Properties predicted by machine learning for real and hypothetical materials.

Formula; Functional; Work of separation without relaxation [J m⁻²]
monolayer SnS on NiSi2(110); ML-r2SCAN+rVV10; 0.6